La6Al8Ga9Ru3Pt2 in Cmcm, orthorhombic | ML-r2SCAN | ρλ along the worst axis: 53 ×10⁻¹⁶ Ω m²
Ru4Ga3Ge in Pmmm | ML-r2SCAN | imaginary permittivity ε″ at 633 nm: 6
CaCu2SiS4 in I222, orthorhombic | ML-r2SCAN | band gap pressure coefficient: -123 meV/GPa
HgAuSBr in P3m1, trigonal | ML-r2SCAN | E_g (r2SCAN, no SOC): 1.4 eV
RbCaHgBr5 in C2/c, monoclinic | ML-r²SCAN+rVV10 shifted to the HSE06 gap | predicted absorption onset energy minus bandgap: 0.09 eV
Hg2ZrTe4 in C2/m, monoclinic | ML-r²SCAN+rVV10 | T_D: 149 K
BaBi2O4 in R-3m | ML-r²SCAN+rVV10 and r²SCAN | polaron mass for electrons: 3.6 m_0
O6RuRh in I4/mmm, tetragonal | ML-r2SCAN | average volume per atom: 12 Å^3/atom
As in P63/mmc, hexagonal | ML-r2SCAN | E-modulus: 56 GPa
Dy18YH22O17F in P21/c, monoclinic | an ML model of an independent-particle absorption spectrum (r²SCAN+rVV10, shifted to HSE06's gap) | birefringence at a wavelength of 589 nm: 0.03
Mo14AlVO24 in P1, triclinic | ML-r2SCAN | energy gain of the FM state over the most stable alternative spin configuration: -168 meV per magnetic atom
Ca2AgMg7 in P-4m2, tetragonal | ML-r2SCAN | LSPR quality factor −ε′/ε″ (λ = 633 nm): 2.1
SnFe2Br6 in R3, rhombohedral | ML-r²SCAN + spin-orbit coupling | SOC-induced conduction-band spin splitting: 25 meV
Cs6CoReH14 in R-3, rhombohedral | ML-r²SCAN shifted to the HSE06 gap | n (E ∥ c, λ = 589 nm): 1.8
Tl4SnPbCl12 in I-42m, tetragonal | ML-r²SCAN+rVV10 | elastic stiffness constant C11: 34 GPa
C-type Pr2O3 | ML-r2SCAN | electron-polaron binding energy E_b: 135 meV